Estimates from a network trained on simulations for possibly hypothetical materials (not simulated directly)

We ran ML-r2SCAN+rVV10 on a tetragonal Hf2Si(101)/β-BeO2H2(001) stack, fit 3 and found that its shortest distance across is 2.07 Å.

When a cubic ScAs(100)/tetragonal Ti3Ge(110) stack, fit 4 is calculated with ML-r2SCAN+rVV10, the shortest distance across is 2.54 Å.

When a tetragonal LaOF(100)/hexagonal Si3N4(10-10) stack is calculated with ML-r2SCAN+rVV10, the shortest distance across is 1.61 Å.

We ran ML-r2SCAN+rVV10 on I41md TaP(103) on P3221 SiO2(01-11), fit 2 and found that its shortest distance across is 1.91 Å.

When a cubic TiW(100) [bcc (100)]/hexagonal Tc(0001) stack is calculated with ML-r2SCAN+rVV10, the shortest distance across is 2.53 Å.

We ran ML-r2SCAN+rVV10 on P3221 SiO2(10-10) on P42/ncm AuI(001), fit 2 and found that its shortest distance across is 2.38 Å.

When Pm-3m RuAl(111) on F-43m GaAs(111)A, fit 2 is calculated with ML-r2SCAN+rVV10, the shortest distance across is 2.36 Å.

When I-42d MgGeAs2(100) on F-43m CuI(110) is calculated with ML-r2SCAN+rVV10, the shortest distance across is 2.30 Å.

When a tetragonal InGaSb2(001) [zincblende (100)]/cubic Ca(111) stack is calculated with ML-r2SCAN+rVV10, the shortest distance across is 2.95 Å.

When a hexagonal Zr(10-11)/monoclinic LuTaO4(010) stack is calculated with ML-r2SCAN+rVV10, the shortest distance across is 2.13 Å.

We ran ML-r2SCAN+rVV10 on Fm-3m CaSe(100) on I4/mmm CaO2(001) and found that its shortest distance across is 2.42 Å.

When Fm-3m SrF2(110) on I41/a CaZnF4(101) is calculated with ML-r2SCAN+rVV10, the shortest distance across is 2.09 Å.

We ran ML-r2SCAN+rVV10 on a cubic SiC2N4(100)/tetragonal ScVO4(110) stack and found that its shortest distance across is 1.66 Å.

When a cubic Mg2Ge(110)/tetragonal Si3Ge(112) [diamond structure (110)] stack is calculated with ML-r2SCAN+rVV10, the shortest distance across is 2.48 Å.

We ran ML-r2SCAN+rVV10 on a cubic SrS(100)/face-centered cubic Au(111) stack and found that its shortest distance across is 2.62 Å.

When an orthorhombic PdGe(011)/antiferroelectric PbZrO3(100) stack is calculated with ML-r2SCAN+rVV10, the shortest distance across is 1.87 Å.

When a monoclinic Nb2Se(001)/cubic InP(110) stack is calculated with ML-r2SCAN+rVV10, the shortest distance across is 2.57 Å.

When a cubic ScPt(110)/tetragonal InBi(001) stack is calculated with ML-r2SCAN+rVV10, the shortest distance across is 2.81 Å.

We ran ML-r2SCAN+rVV10 on a trigonal TiTe2(0001)/tetragonal Si3Ge(112) [diamond structure (110)] stack and found that its shortest distance across is 2.61 Å.

We ran ML-r2SCAN+rVV10 on a γ-Mg2GeO4(110)/double perovskite Ca3WO6(10-1) stack and found that its shortest distance across is 1.81 Å.

When a trigonal La2O2S(01-11)/hexagonal LaCu2(10-11) stack is calculated with ML-r2SCAN+rVV10, the shortest distance across is 2.17 Å.

When a cubic Cs2TeCl6(111)/cubic Co2MnSi(111) stack is calculated with ML-r2SCAN+rVV10, the shortest distance across is 2.30 Å.

When a Fe2P-type Pd2Si(10-10)/cubic CoCr2O4(100) stack is calculated with ML-r2SCAN+rVV10, the shortest distance across is 1.66 Å.

When a hexagonal PdTe(10-10)/cubic SiGe(110) stack is calculated with ML-r2SCAN+rVV10, the shortest distance across is 2.43 Å.

We ran ML-r2SCAN+rVV10 on a cubic PdCu3(100)/L-Mg2NF(001) stack and found that its shortest distance across is 2.08 Å.

We ran ML-r2SCAN+rVV10 on a cubic TiN(100)/rhombohedral CdCN2(11-20) stack and found that its shortest distance across is 2.13 Å.

When an orthorhombic BeSiN2(010)/orthorhombic LaOS(110) stack is calculated with ML-r2SCAN+rVV10, the shortest distance across is 1.75 Å.

When a cubic LiZn(110)/cubic Fe(110) stack is calculated with ML-r2SCAN+rVV10, the shortest distance across is 2.49 Å.

When a hexagonal Ti(10-11)/cubic LaN(100) stack is calculated with ML-r2SCAN+rVV10, the shortest distance across is 1.93 Å.

We ran ML-r2SCAN+rVV10 on P63/mmc Mg(0001) on Fm-3m Mg2Sn(110), fit 2 and found that its shortest distance across is 2.91 Å.

We ran ML-r2SCAN+rVV10 on a cementite-type Cr3C(001)/orthorhombic Ca2Si(001) stack and found that its shortest distance across is 2.39 Å.

We ran ML-r2SCAN+rVV10 on a tetragonal AgGaSe2(110)/orthorhombic Bi2S3(100) stack and found that its shortest distance across is 2.39 Å.